Task: estimate the ML-r2SCAN meta-GGA result for Hf3Ti2B8Sb (P-6m2).
Answer: plasma frequency along the direction where it is lowest 2.9 eV

Task: estimate the ML-r2SCAN meta-GGA result for Ag3Se2 (Cmcm, orthorhombic).
Answer: plasma frequency along the direction where it is lowest 1.4 eV